Estimates, from a fitted model

# ML-estimated lattice constant a [Å]; ML-estimated characteristic Debye temperature [K]; ML-estimated thermal conductivity [W/(cm K)]
KCdAsO4 (R-3) | 6.08, 298, 0.0225
Nd3YFeS7 (P63) | 10.1, 286, 0.0103
Pb2Ru0.6Cr0.4O4 (I4/mmm) | 8.8, 230, 0.0110
TbZnAs (P63/mmc) | 4.13, 312, 0.0479
half-Heusler PrBiPd | 6.8, 215, 0.0185
Fe3Cu9H19Br8O19 (R-3) | 7.6, 291, 0.0263
Sr2.55Ba4.45Ni6O18 (P-3c1) | 8.3, 349, 0.0170
BaFeAsF (P4/nmm) | 4.13, 287, 0.0284